Output of a DFT surrogate (not simulated directly):

Within ML-r2SCAN, CsRu6Ti4 (P-6m2) is found to have a total DOS at the Fermi energy of 0.62 per eV per atom.